Machine-learning estimates, not calculations

{"formula": "ferroelectric orthorhombic hafnium dioxide", "case": "defect pair of Cr at an interstitial site and Li at an interstitial site", "xc": "estimated HSE06", "remark": "shallow levels aren't counted", "(3+/4+) level relative to the valence band maximum [eV]": 1.92}
{"formula": "C-type yttrium(III) oxide", "case": "defect pair of a Mg-for-Y substitution and a Mg-for-Y substitution", "xc": "surrogate HSE06", "remark": "shallow levels aren't counted", "(2-/0) level relative to the valence band maximum [eV]": 1.54}
{"formula": "wurtzite beryllia", "case": "defect pair of a Se-for-O substitution and a Be-site vacancy", "xc": "ML-predicted HSE06", "remark": "shallow levels aren't counted", "(2+/3+) level relative to the valence band maximum [eV]": 0.7}
{"formula": "zirconium orthosilicate", "sg": "I4₁/amd, no. 141", "case": "defect pair of a Mg-for-Zr substitution and F at an interstitial site", "xc": "estimated HSE06", "remark": "shallow levels aren't counted", "(0/+) level relative to the valence band maximum [eV]": 0.44}
{"formula": "baddeleyite (zirconium oxide)", "case": "defect pair of a N-for-O substitution and a Sn-for-Zr substitution", "xc": "ML-estimated HSE06", "remark": "shallow levels aren't counted", "(3+/4+) level relative to the valence band maximum [eV]": 1.24}
{"formula": "4H-carborundum", "sg": "P6₃mc, no. 186", "case": "defect pair of a Be-for-Si substitution and a Co-for-C substitution", "xc": "estimated HSE06", "remark": "shallow levels aren't counted", "(0/+) level relative to the valence band maximum [eV]": 1.28}
{"formula": "cubic boron nitride", "case": "defect pair of a Be-for-B substitution and a Ti-for-B substitution", "xc": "ML-HSE06", "remark": "shallow levels aren't counted", "(-/0) level relative to the valence band maximum [eV]": 4.58}
{"formula": "beta-trisilicon tetranitride", "case": "defect pair of a Ge-for-Si substitution and Be at an interstitial site", "xc": "estimated HSE06", "remark": "shallow levels aren't counted", "(2-/0) level relative to the valence band maximum [eV]": 4.97}
{"formula": "diamond-cubic Ge", "sg": "Fd-3m", "case": "P on Ge's site next to interstitial vanadium (V, which isn't a vacancy)", "xc": "ML-estimated HSE06", "remark": "shallow levels aren't counted", "(+/2+) level relative to the valence band maximum [eV]": 0.26}
{"formula": "2H-MoS2", "sg": "P63/mmc", "case": "Al on Mo's site next to Re on Mo's site", "xc": "ML-estimated HSE06", "remark": "shallow levels aren't counted", "(-/0) level relative to the valence band maximum [eV]": 0.05}
{"formula": "rhombohedral perovskite lanthanum aluminum oxide", "case": "defect pair of a P-for-La substitution and Na at an interstitial site", "xc": "ML-estimated HSE06", "remark": "shallow levels aren't counted", "(2-/-) level relative to the valence band maximum [eV]": 4.67}
{"formula": "aluminium arsenide", "case": "defect pair of a Fe-for-Al substitution and C at an interstitial site", "xc": "estimated HSE06", "remark": "shallow levels aren't counted", "(2-/-) level relative to the valence band maximum [eV]": 1.91}
{"formula": "indium gallium zinc oxide", "sg": "P2/m, no. 10", "case": "defect pair of a Sb-for-Zn substitution and N at an interstitial site, ordered alloy", "xc": "ML-estimated HSE06", "remark": "shallow levels aren't counted", "(2+/3+) level relative to the valence band maximum [eV]": 0.65}
{"formula": "alpha-quartz silicon dioxide", "sg": "P3₂21, no. 154", "case": "defect pair of K at an interstitial site and vanadium at an interstitial site", "xc": "ML-HSE06", "remark": "shallow levels aren't counted", "(2+/3+) level relative to the valence band maximum [eV]": 2.66}
{"formula": "gallium(III) nitride", "case": "defect pair of a Fe-for-Ga substitution and a Ga self-interstitial", "xc": "ML-HSE06", "remark": "shallow levels aren't counted", "(2+/3+) level relative to the valence band maximum [eV]": 0.6}
{"formula": "alpha-SnO", "sg": "P4/nmm", "case": "vacancy of O next to interstitial Cr", "xc": "surrogate HSE06", "remark": "shallow levels aren't counted", "(+/2+) level relative to the valence band maximum [eV]": 0.5}
{"formula": "indium(III) phosphide", "case": "defect pair of a Ga-for-P substitution and N at an interstitial site", "xc": "ML-HSE06", "remark": "shallow levels aren't counted", "(-/0) level relative to the valence band maximum [eV]": 0.82}
{"formula": "magnesia", "case": "defect pair of a Fe-for-Mg substitution and Na at an interstitial site", "xc": "surrogate HSE06", "remark": "shallow levels aren't counted", "(+/2+) level relative to the valence band maximum [eV]": 2.87}
{"formula": "elemental silicon", "case": "defect pair of Pd on a lattice site and Cl at an interstitial site", "xc": "estimated HSE06", "remark": "shallow levels aren't counted", "(0/+) level relative to the valence band maximum [eV]": 0.58}
{"formula": "rutile GeO2", "sg": "P42/mnm", "case": "Mo on Ge's site next to interstitial Be", "xc": "estimated HSE06", "remark": "shallow levels aren't counted", "(3+/4+) level relative to the valence band maximum [eV]": 1.54}
{"formula": "gallium(III) arsenide", "case": "defect pair of a Cu-for-Ga substitution and a P-for-Ga substitution", "xc": "estimated HSE06", "remark": "shallow levels aren't counted", "(0/+) level relative to the valence band maximum [eV]": 0.06}
{"formula": "HfSiO4", "sg": "I41/amd", "case": "P on Si's site next to Zr on Hf's site", "xc": "ML-predicted HSE06", "remark": "shallow levels aren't counted", "(3-/2-) level relative to the valence band maximum [eV]": 6.52}
{"formula": "diamond (carbon)", "case": "defect pair of Cr at an interstitial site and H at an interstitial site", "xc": "ML-HSE06", "remark": "shallow levels aren't counted", "(+/2+) level relative to the valence band maximum [eV]": 0.32}